Sr₂Ag₂Al (space group #43)
functional: ML-DFT (r2SCAN)
R(650 nm): 69.5 %

ScAgPo₂ (space group #164)
functional: ML-DFT (r2SCAN)
hole polaron effective mass: 0.252 m_0

Ag₄ZnIn (space group #74)
functional: ML-DFT (r2SCAN)
volume-normalized absorption cross section of a small nanosphere in water (700–1350 nm): 2.23 μm²/μm³

LaFe4C (space group P6/mmm)
functional: ML-DFT (r2SCAN)
visible light transmission (VLT) through a 10 nm film: 20.9 %